Surrogate-model predictions

NbN(100) (Fm-3m)/Pt2Si(112) (I4/mmm); ML-r2SCAN+rVV10; work of separation 2.28 J/m²
V(110) on TaN-ended TaN(0001) (ε-TaN structure); ML-r2SCAN+rVV10 (remark: this method has passed no lab check, and failed one on pairs that react); work of separation 4.77 J/m²
TmAu(111) (Pm-3m)/MoO2(10-1) (P21/c); ML-r2SCAN+rVV10; work of separation 2.56 J/m²
NiSi(111) (Pnma)/Er(0001) (P63/mmc); ML-r2SCAN+rVV10; work of separation 3.85 J/m²